Estimated by a model fitted to DFT

surrogate r2SCAN+rVV10 predicts that cubic Laves phase PrMg2 (111) on β-DyH2 (111) has a work of separation of 1.35 J/m².
surrogate r2SCAN+rVV10 predicts that hexagonal PdTe (10-10) on tetragonal CuAlSe2 (101) (remark: this method failed a lab check: work of separation) has a work of separation of 0.51 J/m².
surrogate r2SCAN+rVV10 predicts that Ir (001) on an andalusite-type Al2SiO5 (001) substrate (remark: this method failed a lab check: a work of adhesion's change between two substrates) has a work of separation of 1.28 J/m².
surrogate r2SCAN+rVV10 gives Sr (001) on a cubic perovskite-type SrMoO3 (110) substrate (remark: this method has passed no lab check, and failed one on pairs that react) a work of separation of 1.39 J/m².
surrogate r2SCAN+rVV10 predicts that tetragonal SnO2 (110) on monoclinic Ba3P14 (010) has a work of separation of 1.26 J/m².
surrogate r2SCAN+rVV10 predicts that face-centered cubic Pt (111) on palmierite-type Ba3V2O8 (01-12) (remark: this method failed a lab check: work of separation) has a work of separation of 0.83 J/m².
surrogate r2SCAN+rVV10 gives Ce (111) on a tungsten carbide-type MoC (10−10) substrate (remark: this method has passed no lab check, and failed one on pairs that react) a work of separation of 4.36 J/m².
surrogate r2SCAN+rVV10 predicts that rhombohedral Bi (01-12) on orthorhombic Te2SO7 (110) (remark: this method failed a lab check: work of separation) has a work of separation of 0.32 J/m².